Crystal; Symmetry; System; Theory; Result
orthorhombic Hf2Fe2Sn9Rh2(010) slab; Imm2; -; ML-r²SCAN; r²SCAN ΔE_ads(Cl) -1.6 eV
tetragonal Ca2BeSb2(100) slab; I-42d; -; ML-r²SCAN; r²SCAN ΔE_ads(H) 0.1 eV
orthorhombic Tl2PdTe2(031) slab; Pbam; -; ML-r²SCAN; r²SCAN ΔE_ads(S) 0.1 eV
rhombohedral In2Ni3SbO8(0001) slab; R-3m; -; an ML model of the study of adsorption in HSE06+D4 (starting from r2SCAN+rVV10's structures); CO adsorption energy (HSE06+D4) -0.6 eV
orthorhombic Ti3NiC(021) slab; Cmcm; -; ML-RPBE; RPBE adsorption energy of N -2.4 eV
CaLaZn3Tc2; P4/mmm; (102) surface; ML-RPBE; RPBE adsorption energy of N -1.1 eV
rhombohedral NaTi4Te8(10-14) slab; R-3m; -; an ML model of the study of adsorption in HSE06 (starting from r2SCAN's structures); ΔE_O* (HSE06) -0.1 eV
tetragonal Cu8In(111) slab; I4/mmm; -; an ML model of the study of adsorption in HSE06+D4 (starting from r2SCAN's structures); O adsorption energy (HSE06+D4) 0.8 eV
orthorhombic TiRhAl2(110) slab; Cmcm; -; ML-RPBE; RPBE-calculated adsorption energy E_ads for H2O -0.5 eV
KSrY(BO3)2; P21/m; (12-1) surface; ML-RPBE; RPBE adsorption energy of H 1.1 eV
tetragonal K2CaCO4(100) slab; I-4; -; ML-RPBE; RPBE adsorption energy of H 0.7 eV
rhombohedral Tb2Fe3Ga(0001) slab; R-3m; -; an ML model of the study of adsorption in HSE06 (starting from r2SCAN's structures); OH adsorption energy (HSE06) -1.6 eV
tetragonal ordered Hf0.5Ti0.5Ge(100) slab; I4/m; -; ML-r²SCAN; r²SCAN adsorption energy of H2O -0.9 eV
orthorhombic Hf3N4(100) slab; Pnma; -; an ML model of the study of adsorption in HSE06+D4 (starting from r2SCAN's structures); H adsorption energy (HSE06+D4) -0.7 eV
SrCuAu; Pnma; (001) surface; ML-r²SCAN; r²SCAN adsorption energy of CO -0.9 eV
Cd2HgTe3; Cc; (010) surface; ML-RPBE; RPBE-calculated adsorption energy E_ads for OH 1.3 eV
trigonal Mn20Ga3Ge9Ru4(0001) slab; P3m1; -; ML-RPBE; RPBE-calculated adsorption energy E_ads for HCOO -1.6 eV
CoPd3Te8; C2/m; (111) surface; an ML model of the study of adsorption in HSE06+D4 (starting from r2SCAN's structures); O adsorption energy (HSE06+D4) 1.7 eV
YTi2CN2; C2/m; (310) surface; an ML model of the study of adsorption in HSE06 (starting from r2SCAN+rVV10's structures); ΔE_S* (HSE06) -1.6 eV
hexagonal Ru3Ir2In3(10-10) slab; P-62m; -; ML-RPBE; RPBE adsorption energy of N -0.1 eV
hexagonal CaMg2Ga6(11-21) slab; P6/mmm; -; ML-RPBE; RPBE adsorption energy of H 0.0 eV
tetragonal Ce2Pt2In(310) slab; P4/mbm; -; ML-RPBE; RPBE adsorption energy of H -0.3 eV
tetragonal CaYAg(110) slab; I4mm; -; ML-RPBE; RPBE-calculated adsorption energy E_ads for CO -1.9 eV
trigonal RaPbSi2O6(01-11) slab; P-3m1; -; ML-r²SCAN; r²SCAN ΔE_ads(H) 0.7 eV
orthorhombic La3Ir4Ge4(121) slab; Immm; -; an ML model of the study of adsorption in HSE06 (starting from r2SCAN's structures); H2O adsorption energy (HSE06) -0.7 eV
DyNiGaH; P4/nmm; (001) surface; ML-RPBE; RPBE adsorption energy of O -1.7 eV
tetragonal CsMnTe2(116) slab; I-4m2; -; ML-RPBE; RPBE-calculated adsorption energy E_ads for CO -0.2 eV
tetragonal Al2InGa2N5(100) slab; I-4; -; an ML model of the study of adsorption in HSE06+D4 (starting from r2SCAN's structures); NH3 adsorption energy (HSE06+D4) -1.8 eV
tetragonal LuHf8Fe4P4(001) slab; P4mm; -; ML-RPBE; RPBE adsorption energy of O -1.6 eV
monoclinic Gd2GeO5(302) slab; P2_1/c; -; an ML model of the study of adsorption in HSE06+D4 (starting from r2SCAN+rVV10's structures); CO adsorption energy (HSE06+D4) -0.5 eV
Bi2TeS5; P-3; (0001) surface; an ML model of the study of adsorption in HSE06+D4 (starting from r2SCAN+rVV10's structures); CO adsorption energy (HSE06+D4) -0.1 eV
Y4AlAs3; Cmmm; (010) surface; an ML model of the study of adsorption in HSE06+D4 (starting from r2SCAN's structures); OH adsorption energy (HSE06+D4) -1.7 eV